K2HgO2(001) [I4/mmm] grown on GaSb(110) [F-43m] | ML-r²SCAN+rVV10 with HSE06 band edges | valence-band edge of K2HgO2 above that of GaSb -0.20 eV
Ga5Ti4Zr12Ge3As4 (C2/c, monoclinic) | ML-r2SCAN | predicted VBM–CBM gap 0.00 eV
amorphous Co66Si34 oxynitride with 20% N | ML-r2SCAN (remark: a learned potential made the glass) | εs 9.9
BiOBr(001) [P4/nmm] grown on FeSi(100) [P213] | ML-r²SCAN+rVV10 with HSE06 band edges | valence-band edge of BiOBr above that of FeSi -2.63 eV
C6H5Cl2NO (P21/c) | ML-r²SCAN+rVV10 | bulk modulus K 14.1 GPa
RbYS2(10-14) [R-3m] deposited on Ga4GeO8(20-1) [C2/m], fit 2 | ML-r²SCAN+rVV10 (remark: this method failed a lab check) | W_sep 0.48 J m⁻²
monolayer PtS2 on Cu(111) | ML-r²SCAN+rVV10 | unrelaxed work of adhesion 1.34 J m⁻²
TiO2-Nb2O5-BaO glass (molar ratio 58.2:26.6:15.2) | ML-r²SCAN with HSE06's shift (remark: a learned potential made the glass; this method failed a lab check) | predicted Eg (Tauc) 4.16 eV
SiO2-Ta2O5-Al2O3 glass (molar ratio 65.8:32.2:2) | ML-HSE06 (remark: a learned potential made the glass) | predicted bandgap energy with band tails included 5.03 eV
TiHf5N6 (P-3m1, trigonal), (10-10) surface plane | ML-RPBE | RPBE adsorption energy of OH -2.03 eV
β-In0.5Ga1.5O3/β-Al1.5In0.25Ga0.25O3 on β-Al2O3(010) | an ML model of a dielectric-dependent hybrid + SOC (remark: this method failed a lab check) | valence-band edge of β-In0.5Ga1.5O3 above that of β-Al1.5In0.25Ga0.25O3 0.34 eV
CuZn(110) on a cubic perovskite-structured SrVO3(110) substrate | ML-r²SCAN+rVV10 (remark: this method failed a lab check) | W_sep 0.88 J m⁻²